{"formula": "VGa2Al", "sg": "I4/mmm", "xc": "ML-r2SCAN+rVV10", "bulk modulus [GPa]": 130}
{"formula": "Fe₂Ca", "sg": "#15", "xc": "ML-PBEsol + SOC", "phonon-limited resistivity at 300 K [μΩ cm]": 41.1}
{"formula": "AlGa₂InS₄", "sg": "#156", "case": "vacancy-mediated In self-diffusion, ion charge: 2, path: the easiest", "xc": "ML-HSE06 on a learned potential's paths", "migration barrier [eV]": 1.08}
{"formula": "film of Be₀.₇Si₀.₃O₁.₃ on GaAs", "xc": "ML-r2SCAN with hybrid band edges", "remark": "a learned potential made the glass; this method failed a lab check", "electron barrier [eV]": 3.47}
{"formula": "Sn₃Na₄F₁₀", "sg": "#15", "xc": "ML-r2SCAN meta-GGA", "static permittivity": 8.9}
{"formula": "In₀.₁₈₇₅Al₀.₀₆₂₅Ga₀.₇₅As/GaAs heterostructure grown on GaAs₀.₆₂₅Sb₀.₃₇₅(001)", "xc": "ML-HSE06 + SOC", "remark": "this method failed a lab check", "hole barrier from the first layer into the second [eV]": -0.09}
{"formula": "Ti₁₈Mn₄Ge₅Pd", "sg": "#4", "xc": "ML-r2SCAN meta-GGA", "shear modulus [GPa]": 68}
{"formula": "InAlSb (In content 18.75%)/In₀.₈₇₅Al₀.₀₆₂₅Ga₀.₀₆₂₅P heterostructure grown on GaSb(001)", "xc": "ML-HSE06 + SOC", "remark": "this method failed a lab check", "electron barrier from the first layer into the second [eV]": -0.89}
{"formula": "Ni₄SrGe₂", "sg": "#140", "case": "Ni_Ge + Ge_Ni antisite pair, charge: 0", "xc": "ML-r2SCAN meta-GGA", "energy to exchange two nearby atoms [eV]": 1.62}
{"formula": "LiF (100) on SiB₃ (110), fit 2", "xc": "ML-r2SCAN+rVV10", "remark": "this method failed a lab check", "work of separation [J/m²]": 0.55}
{"formula": "WIn₆O₁₂", "sg": "#148", "case": "Li at an interstitial site", "xc": "an ML model of the study of a defect (r2SCAN, against HSE06's band edges, with one trapped carrier's self-interaction removed)", "remark": "further charges may be stable", "defect's formation energy in mid-gap, under the growth that favours it [eV]": 0.03}
{"formula": "In0.5Ga0.5As/In0.3125Al0.6875As0.25Sb0.75 on InAs(001)", "xc": "ML-HSE06 + SOC", "remark": "this method failed a lab check", "hole barrier from the first layer into the second [eV]": -0.11}
{"formula": "RhPbNaF₆", "sg": "#102", "xc": "ML-HSE06 hybrid DFT", "estimated band gap [eV]": 4.00}
{"formula": "amorphous Al₀.₅₃Y₀.₃Hf₀.₁₅Ti₀.₀₂O₁.₅₈", "xc": "ML-r2SCAN meta-GGA", "remark": "a learned potential made the glass", "static dielectric constant": 13.7}
{"formula": "LaAl₀.₂₅In₀.₇₅O₃/SrHf₀.₇₅Ti₀.₂₅O₃ heterostructure grown on PbZr₀.₂₅Ti₀.₇₅O₃(001)", "xc": "an ML model of a dielectric-dependent hybrid + SOC", "remark": "this method failed a lab check", "electron barrier from the first layer into the second [eV]": -1.02}
{"formula": "Zn₂Th", "sg": "#191", "xc": "ML-r2SCAN, from the Fermi surface", "mean plasma frequency [eV]": 4.54}
{"formula": "(100) InHgCu₂Se₂S₂ surface", "sg": "#5", "xc": "ML-RPBE", "adsorption energy of OH by RPBE [eV]": 0.90}
{"formula": "CoSn₂/diamond (111) Schottky contact", "xc": "ML-r2SCAN meta-GGA", "interface energy [J/m²]": 3.42}
{"formula": "RuY₈N₈F₂", "sg": "#166", "xc": "ML-r2SCAN+rVV10", "bulk modulus [GPa]": 157}
{"formula": "NaScAgSbO5", "sg": "P3", "xc": "ML-r2SCAN+rVV10", "static permittivity": 12.4}
{"formula": "Sc₃GaN₄", "sg": "#8", "case": "native Sc interstitial, at the chemical potential limit most favorable to the defect", "xc": "ML-r2SCAN with HSE06 band edges", "remark": "further charges may be stable", "formation energy with Fermi level in mid gap [eV]": 3.71}
{"formula": "CuMg₃N₆O₃", "sg": "#88", "xc": "ML-DFT (PBEsol)", "shear modulus [GPa]": 24.9}
{"formula": "Ga₄In₅Cs₃", "sg": "#119", "xc": "ML-r2SCAN meta-GGA", "estimated band gap [eV]": 0.35}
{"formula": "NiAl (110)/W₂B (101) interface", "xc": "ML-r2SCAN+rVV10", "remark": "this method failed a lab check", "work of separation [J/m²]": 4.05}